Estimated by a model fitted to DFT

monoclinic ZrO2, Mn on Zr's site next to interstitial Cu
functional: ML-predicted HSE06
binding energy (positive if they attract) (Mn_Zr(-2) + Cu_i(+1) → Mn_Zr–Cu_i(-1)): 1.08 eV

α-GaN, nearest-neighbor pair of silicon replacing a nitrogen atom and substitutional magnesium on the gallium sublattice
functional: surrogate HSE06
binding energy of the complex formed via Mg_Ga(-1) + Si_N(+5) → Mg_Ga–Si_N(+4): 3.44 eV

m-HfO2, Ta on the Hf sublattice directly beside a single Na interstitial
functional: estimated HSE06
binding energy (positive if they attract) (Fermi level at the conduction band's bottom): 0.27 eV

diamond, Li on the C sublattice directly beside a single Na interstitial
functional: estimated HSE06
pair binding energy at total charge +1: 2.13 eV